Mg3Sb4O6F6 [I-43m] is associated with an ML-estimated lattice constant a of 8.0 Å.
The ML-estimated fundamental band gap of Ba6Fe4B10.5Al3.5O33 has a value of 2.53 eV.
So the ML-estimated volume per atom of Si3Pt2W is 14.75 Å³.
Sample: the tantalum germanide Ta5Ge3. Known ML-estimated melting temperature T_m: 2244 K.
The ML-estimated band-gap energy of SeTeOs is roughly 0.92 eV.
SnGe0.97Si0.03 is characterized by an ML-estimated band gap of 0.40 electron volts.
Typical ML-estimated C_44 of the europium vanadium niobium selenide EuV0.95Nb0.05Se3: 28.4 gigapascals
The reference value for the ML-estimated θ_D of the scandium silver antimonide ScAgSb2 is 340 K.
The room-temperature ML-estimated Debye temperature for Er4.3RhMg0.7 intermetallic is approximately 190 K.
Exercise 4. Use the fact that the ML-estimated C11 of Cu2.9492Al0.8906Sb0.0182Be0.142 is 150 GPa.
The ML-estimated bulk modulus B of the aluminum copper barium oxide Al2Cu0.01Ba0.99O4 is 90 GPa (room temperature).
The ML-estimated c-axis lattice constant of GdV6Zn6 intermetallic (P6/mmm), for what it's worth, is 5.2 Å.
The ML-estimated highest phonon frequency of RbInN4H8 has a value of 98 THz.
Product: the zinc titanium strontium arsenide ZnTiSr2As2 (F-43m)
ML-estimated modulus of elasticity: 90 GPa
CaH4SeO6 -> ML-estimated thermal conductivity: 0.0192 W/(cm K)
Sample: P6222 Si2N. Known ML-estimated lattice parameter c: 6.21 Angstrom.